formula, functional, ideal work of separation (unrelaxed) [J/m²]
monolayer Bi2Te3 on CoSi2(110), ML-r2SCAN+rVV10, 1.11
Pt3Sn(111)/MoSi2N4 monolayer junction, ML-r2SCAN+rVV10, 0.47
VTe2/α-In2Se3 monolayer (tetrahedral In down) junction, ML-r2SCAN+rVV10, 0.24
monolayer MoS2 on VS2, ML-r2SCAN+rVV10, 0.33
NbC(100)/InSe monolayer junction, ML-r2SCAN+rVV10, 0.53
Co(10-10)/GeSe monolayer junction, ML-r2SCAN+rVV10, 3.07
monolayer MoSi2N4 on NbC(100), ML-r2SCAN+rVV10, 0.46
monolayer ZrSe2 on TiC(100), ML-r2SCAN+rVV10, 0.54
Ru(11-20)/MoSSe monolayer (Se side down) junction, ML-r2SCAN+rVV10, 1.75
Cu(100)/antimonene monolayer junction, ML-r2SCAN+rVV10, 1.25
monolayer BiOCl on NbC(100), ML-r2SCAN+rVV10, 0.46
Fe(110)/ZrNCl monolayer junction, ML-r2SCAN+rVV10, 0.44
Re(10-10)/arsenene monolayer junction, ML-r2SCAN+rVV10, 3.56
CoSi2(111)/PbI2 monolayer junction, ML-r2SCAN+rVV10, 0.25
ZrSiSe/h-BN monolayer junction, ML-r2SCAN+rVV10, 0.27
VTe2/SnO monolayer junction, ML-r2SCAN+rVV10, 0.23
monolayer WSSe (S side down) on Pd(100), ML-r2SCAN+rVV10, 1.50
Ta(111)/ZrS2 monolayer junction, ML-r2SCAN+rVV10, 2.98
Pb(110)/MoSSe monolayer (S side down) junction, ML-r2SCAN+rVV10, 0.48
Ru(11-20)/h-BN monolayer junction, ML-r2SCAN+rVV10, 1.19
Ag(100)/SnS2 monolayer junction, ML-r2SCAN+rVV10, 0.94
TiC(100)/WSi2N4 monolayer junction, ML-r2SCAN+rVV10, 0.40
monolayer MoSe2 on Pt(100), ML-r2SCAN+rVV10, 1.43
RhTe2/GaTe monolayer junction, ML-r2SCAN+rVV10, 0.28
monolayer SnO on Sn(100), ML-r2SCAN+rVV10, 0.36
monolayer GeSe on Ta(110), ML-r2SCAN+rVV10, 4.73
Ir(100)/HfSe2 monolayer junction, ML-r2SCAN+rVV10, 1.54
monolayer BiOI on RuAl(110), ML-r2SCAN+rVV10, 0.70
Al(110)/SnO monolayer junction, ML-r2SCAN+rVV10, 0.63
monolayer WS2 on NbSe2, ML-r2SCAN+rVV10, 0.30
Nb(110)/MoSe2 monolayer junction, ML-r2SCAN+rVV10, 1.70
monolayer Sb2Te3 on CoSi2(110), ML-r2SCAN+rVV10, 1.19